Predictions of a model fitted to DFT for real and hypothetical materials:

Calculations on tetragonal CsNaF2 [P4/nmm, tetragonal] with ML-r²SCAN+rVV10 yield an electron mass (along c) of 0.5 m_e.

Calculations on cubic Laves phase TaBe2 with ML-r2SCAN yield a reflectance (550 nm) of 52 %.

Calculations on tetragonal SrFeGa6 [P4/mmm, tetragonal] with ML-r2SCAN yield a rms Fermi velocity of 6.3 ×10⁵ m/s.

Calculations on orthorhombic RbK2InBi2 [Ibam, orthorhombic] with ML-r²SCAN+rVV10 yield a vibrational free energy (1000 K) of -586 meV/atom.